# Approximate values from a learned model for materials that may not exist (not first-principles results)

| Compound | Method | Remark | Mass density (ρ) [g/cm³] |
|---|---|---|---|
| SiO₂-GeO₂-Na₂O glass (molar ratio 64.6:32.8:2.6) | ML-r2SCAN+rVV10 | a learned potential made the glass | 2.75 |
| amorphous Ta53Zr21Ti16Si10 oxide | ML-r2SCAN+rVV10 | a learned potential made the glass | 6.22 |
| amorphous W49B28Al23 | ML-DFT (r2SCAN) | a learned potential made the glass | 12.53 |
| Al₂O₃-HfO₂-Ta₂O₅-ZrO₂ glass (molar ratio 22.7:39.7:19.1:18.4) | ML-r2SCAN+rVV10 | a learned potential made the glass | 6.89 |
| amorphous Al65Hf25Zr10 oxide | ML-r2SCAN+rVV10 | a learned potential made the glass | 5.38 |
| glassy Zr₄₉Y₃₄Ti₁₇ | ML-DFT (r2SCAN) | a learned potential made the glass | 5.44 |
| Ta₂O₅-ZrO₂-B₂O₃ glass (molar ratio 36:56.1:7.9) | ML-r2SCAN+rVV10 | a learned potential made the glass | 6.48 |
| amorphous Se46S54 | ML-r2SCAN+rVV10 | a learned potential made the glass | 3.05 |
| Al₂O₃-Y₂O₃-PbO-TiO₂ glass (molar ratio 57.4:16.5:19.1:7) | ML-r2SCAN+rVV10 | a learned potential made the glass | 4.35 |
| amorphous La78Ti11Ba11 oxide | ML-r2SCAN+rVV10 | a learned potential made the glass | 5.91 |
| B₀.₅₇Al₀.₁₉Ti₀.₁₄La₀.₁O₀.₇₉N₀.₅₂ glass | ML-r2SCAN+rVV10 | a learned potential made the glass | 3.23 |
| amorphous La77P23 | ML-DFT (r2SCAN) | a learned potential made the glass | 5.99 |